Learned estimates of DFT results for materials that may not exist.

Calculations on BaIrBO5 in P-1, #2 with ML-r2SCAN yield a θ_Debye of 422 K.

With ML-r2SCAN, we obtain for intermetallic Zn3Ag3Ga2 in P-62m, #189 a θ_Debye of 260 K.

With ML-r2SCAN, we obtain for the calcium silver phosphide CaAgP in P63/mmc, #194 a θ_Debye of 334 K.

Calculations on Sr4TiSn2RuO12 in Pmc21, #26 with ML-r2SCAN yield a θ_Debye of 537 K.

With ML-r2SCAN, we obtain for the yttrium zinc silver germanide Y2ZnAgGe4 in Amm2, #38 a θ_Debye of 298 K.

With ML-r2SCAN, we obtain for LaPrSi2Ru2 in P-62m a θ_Debye of 310 K.

With ML-r²SCAN+U, we obtain for the iron chromium oxide Fe3CrO8 in Cc, #9 a θ_Debye of 572 K.

Calculations on the hafnium nickel iodide Hf6NiI10 in P-1, #2 with ML-r²SCAN+rVV10 yield a θ_Debye of 161 K.

Calculations on Sr53Sn27 in F-43m with ML-r2SCAN yield a θ_Debye of 196 K.

Calculations on Bi3ONS2 in C2/m with ML-r2SCAN yield a θ_Debye of 198 K.

With ML-r2SCAN, we obtain for La35Ga7Si3Ni14Pt in I4/mcm, #140 a θ_Debye of 183 K.

Calculations on the strontium manganese palladium silicide Sr2MnPd3Si4 in P-4m2, #115 with ML-r2SCAN yield a θ_Debye of 350 K.

Calculations on intermetallic La2Rh2Ga3 in C2/m, #12 with ML-r2SCAN yield a θ_Debye of 241 K.

Calculations on Pd7In in Fm-3m with ML-r2SCAN yield a θ_Debye of 268 K.

Calculations on Hf5Al6GaCo6Cu4Ni2 in Pm, #6 with ML-r2SCAN yield a θ_Debye of 425 K.

Calculations on intermetallic SrCa2LaPt in P4/mmm, #123 with ML-r2SCAN yield a θ_Debye of 194 K.

Calculations on intermetallic Tb2OsGa6 in C2/m, #12 with ML-r2SCAN yield a θ_Debye of 301 K.

Calculations on La2CoO4 in Cmce with ML-r2SCAN yield a θ_Debye of 420 K.

Calculations on BaMg2IrZn in P4/mmm with ML-r2SCAN yield a θ_Debye of 223 K.

Calculations on intermetallic Sr2PdSn6 in Cmmm, #65 with ML-r2SCAN yield a θ_Debye of 220 K.

Calculations on Sc4Cr3 in R-3m with ML-r2SCAN yield a θ_Debye of 363 K.

Calculations on Al2CoSiNO5 in P-1, #2 with ML-r2SCAN yield a θ_Debye of 751 K.

With ML-r2SCAN, we obtain for intermetallic MgPdGa2 in Cmcm, #63 a θ_Debye of 275 K.

Calculations on the calcium vanadium molybdenum oxide CaVMoO6 in Cc, #9 with ML-r²SCAN+U yield a θ_Debye of 485 K.